The following values are all machine-learning estimates of the named functional's results, rather than calculations or measurements. Some random noise has been added.

Result for a vacancy whose nearest neighbours include two Si and one Al in diamond-cubic Ge (Fd-3m), surrogate HSE level, total association energy (energy released when the vacancy and all dopants come together, all species neutral): 1.1 eV.
In this work, the E_b for neutral pair from neutral constituents (isolated defects minus complex) for a nearest-neighbor Mg_Si–Ta_i pair in diamond cubic Si (#227) at the surrogate HSE level is 2.4 eV.
Going by surrogate r²SCAN, the film-substrate work of separation (including relaxation, with the impurity remaining on the surface where it is more stable) for V(110) on V-terminated cubic perovskite-type SrVO3(001) with Cl at an areal density of 10.3 nm^-2 between them (remark: not checked against measurements) should be about 0.1 J/m².
At the surrogate r²SCAN level, the work of separation for Be(0001) on B-terminated aluminium diboride-type NbB2(0001) with 3.4e14 F atoms per square centimetre where the two meet (remark: not checked against measurements) is 1.14 J/m².
What does surrogate HSE give for the pair binding energy of the nearest-neighbour configuration of one Na atom adsorbed on the sheet and Bi substituting for S in 1L WS2 (remark: all defects neutral)? 1.95 eV.
System: an overlayer of Pd(111) on Si3N4(10-10) (β-silicon nitride type) with Al at an areal density of 3.4 nm^-2 at the buried interface (remark: this method failed its lab check); functional: surrogate r²SCAN+rVV10; impurity-modified work of separation: 3.8 J/m².
System: the Mn_Ga-O_i complex in GaAs; functional: surrogate HSE; complex binding energy (positive means attraction) for neutral pair from neutral constituents: 0.81 eV.
Surrogate r²SCAN bulk-to-interface transfer energy (dopant energy at the best interface site minus that in the semiconductor) for substitutional Bi at the buried interface of Nb3Ge-covered Si(111) (remark: an idealized interface): -0.8 eV.
The entry for the (Y_Hf–Au_i) defect complex in HZO (Pc, long-range-ordered alloy) records the surrogate HSE binding energy Eb (neutral pair from neutral constituents, isolated defects minus complex) as 1.32 eV.
